Machine-learning estimates, not calculations

F-43m ZnS(111)A on Fm-3m Cs2SnCl6(111) by estimated r²SCAN+rVV10 → work of separation 0.38 J/m²
TiN(100) (Fm-3m) grown on PtGe2(010) (Pnnm) by estimated r²SCAN+rVV10 → work of separation 1.43 J/m²
Co(100) (Fm-3m) grown on RbErS2(10-11) (R-3m) by estimated r²SCAN+rVV10 (remark: this method failed a lab check: work of separation) → work of separation 1.05 J/m²
TiSi2(001) (Cmcm) grown on Cr3C2(100) (Pnma) by estimated r²SCAN+rVV10 → work of separation 4.21 J/m²
BaMoO3(100) (Pm-3m) grown on LaP(100) (Fm-3m) by estimated r²SCAN+rVV10 (remark: this method failed a lab check: work of separation) → work of separation 1.41 J/m²
RuB2(110) (Pmmn) grown on PrAlO3(01-12) (R-3c) by estimated r²SCAN+rVV10 (remark: this method failed a lab check: work of separation) → work of separation 1.47 J/m²
TaS3(10-2) (P2_1/m) grown on FeNi3(110) (Pm-3m) by estimated r²SCAN+rVV10 → work of separation 2.33 J/m²
P63/mmc MoSe2(0001) on P4/nmm BiOCl(001) by estimated r²SCAN+rVV10 → work of separation 0.26 J/m²
GaGeTe(0001) (R-3m) grown on CaI2(0001) (P-3m1) by estimated r²SCAN+rVV10 → work of separation 0.17 J/m²
CoGa3(100) (P4_2/mnm) grown on CuS(0001) (P6_3/mmc) by estimated r²SCAN+rVV10 → work of separation 1.47 J/m²
GaSe(0001) (P6_3/mmc) grown on Bi2Se3(0001) (R-3m) by estimated r²SCAN+rVV10 → work of separation 0.22 J/m²
SrSnO3(010) (Pnma) grown on ZnSe(100) (F-43m) by estimated r²SCAN+rVV10 → work of separation 1.2 J/m²
ErMg(100) (Pm-3m) grown on Li(100) (Im-3m) by estimated r²SCAN+rVV10 → work of separation 1.42 J/m²
ZnSb2O6(100) (P4_2/mnm) grown on SiC2N4(100) (Pn-3m) by estimated r²SCAN+rVV10 → work of separation 1.25 J/m²
Ta5Si3(110) (I4/mcm) grown on Cs2SnCl6(100) (Fm-3m) by estimated r²SCAN+rVV10 (remark: this method failed a lab check: work of separation) → work of separation 0.67 J/m²
CoPt(001) (P4/mmm) grown on ZrGe(110) (Pnma) by estimated r²SCAN+rVV10 → work of separation 3.92 J/m²